Machine-learning estimates, not calculations

When Ru on the Si site paired with a Si vacancy in charge state +1 in SiC (4H) is calculated with ML-predicted HSE06, the long-range migration barrier is 5.66 eV. When a complex of La on the Al site and P substituting for Al in sapphire (Al2O3) is calculated with estimated HSE06, the pair binding energy (La_Al(0) + P_Al(-4) → La_Al–P_Al(-4)) is 1.14 eV. We ran ML-predicted HSE06 on Se on O's site next to interstitial H in ferroelectric orthorhombic HfO2 and found that its binding energy of the pair in charge state +1 is 0.26 eV. When Y at a Si site beside Te in place of one N atom in β-Si3N4 is calculated with surrogate HSE06, the complex binding energy, Te_N(+2) + Y_Si(0) → Te_N–Y_Si(+2) is 2.14 eV. When a Ca_Zr substitution paired with a K atom occupying a Zr site in monoclinic ZrO2 in P21/c is calculated with estimated HSE06 (remark: shallow levels aren't counted), the -1/-3 charge-state transition energy above the VBM is 1.71 eV. When the Be_In-Zr_In complex in bixbyite In2O3 in Ia-3 is calculated with ML-predicted HSE06 (remark: shallow levels aren't counted), the ε(+1/0) − E_V is 0.82 eV. We ran ML-estimated HSE06 on the first-neighbour pair formed by substitutional P on the Si site and H at an interstitial site in silicon (remark: shallow levels aren't counted) and found that its location of ε(+2/0) above the valence band edge is 0.08 eV. We ran ML-estimated HSE06 on Bi migration by the interstitial mechanism in MgO in Fm-3m (rock-salt, charge +5) and found that its migration barrier is 3.65 eV. When a nearest-neighbor pair of Ca substituting for Al and Ba replacing an Al atom in wurtzite AlN is calculated with surrogate HSE06 (remark: shallow levels aren't counted), the 0/-1 ionization level above the VBM is 1.42 eV. When a chlorine atom at an interstitial site beside nitrogen at an oxygen site in wurtzite ZnO is calculated with ML-estimated HSE06 (remark: shallow levels aren't counted), the position of the +4/+3 level above the VBM is 0.04 eV. We ran ML-HSE06 on a nearest-neighbor pair of an extra, interstitial N atom and a Ga_i interstitial in wurtzite GaN in P63mc and found that its binding energy at E_F = the valence band's top is -1.3 eV. When interstitial K next to interstitial S in bulk 2H-MoS2 is calculated with surrogate HSE06, the stabilization energy of the pair in K_i(+1) + S_i(-2) → K_i–S_i(-1) is 1.1 eV. When the nearest-neighbour pair of one In atom in place of a host B atom and As at a site normally held by B in c-BN is calculated with ML-predicted HSE06 (remark: shallow levels aren't counted), the energy of the 0/-2 transition below the conduction band bottom is 0.27 eV.